Estimates, from a fitted model

# ML-estimated formation enthalpy [eV per atom]; ML-estimated bulk modulus [gigapascals]; ML-estimated mean atomic volume [Å³/atom]; ML-estimated highest optical phonon frequency [wavenumbers]
WRh2S6 | -0.61 100 16.8 450
Mn2SiI4 | -0.60 17 33 410
CCl2 (No. 15) | -0.18 9 23 1100
RuAsO4 | -1.23 100 11.6 880
LaBr4 | -1.97 25 33 190
CuPtS3 | -0.35 80 17.8 380
Y3Ni4 | -0.44 90 18.2 220
Cu3Sb | -0.03 100 14.8 210
S2O5 | -1.18 9 16.0 1400
CaCrTe4 (No. 63) | -0.68 37 29 250
SeReO4 | -1.23 21 15.9 970
Cr2.58Tm0.25S0.4O3.6 | -2.33 180 10.7 680
Be2Y (No. 194) | -0.13 80 15.6 540
La0.85Pr0.15Cl3 (No. 176) | -2.77 37 27 250
I4Pb | -0.32 11 44 160
CsAuBr4 | -0.88 11 36 260
RbAg2 | 0.02 28 29 150
CBr | 0.10 12 21 1300
ErGaO3 | -3.14 190 11.8 690
TlZn | 0.04 43 22 110
Cs3BiOF4 | -2.45 21 24 600
YIO (No. 129) | -3.02 37 24 530
BiP | -0.02 44 26 280
BeTe2Se2I2O14 | -1.04 32 15.1 960